ML estimates for possibly hypothetical materials (not simulated directly):

Compound, Space group, Case, Theory, Remark, Result
Ba₂CaTeO₆, "P2₁/c, No. 14", -, ML-DFT (r2SCAN), -, electronic permittivity by r2SCAN 3.64
MgTe, F-43m, (110) surface, ML-DFT (r2SCAN), -, surface energy 0.38 J/m2
Sr₃Si₂As₄, "C2/c, No. 15", Ge dopant on an As site (Ge_As), ML-r²SCAN+rVV10 with HSE06 band edges, further charges may be stable, transition level above valence band (+1/0) 0.14 eV
Pd₂As, "Fm3̄m, No. 225", -, ML-DFT (r2SCAN), -, phonon-limited resistivity at 300 K 25.5 μΩ cm
amorphous La83Al17 oxide, -, -, ML-DFT (r2SCAN), a learned potential made the glass, static dielectric constant 24.1
2L-SnPHO₃, -, -, ML-r²SCAN+rVV10, this method failed a lab check, work of separation 0.320 J/m²
Sn4Te3Se, Pm-3m, -, ML-r²SCAN+rVV10, -, formation energy -0.30 eV/atom
MgTiO₃, "R3c, No. 161", Co dopant on a Mg site (Co_Mg), ML-r²SCAN with HSE06 band edges, further charges may be stable, transition level above valence band (0/-1) 4.36 eV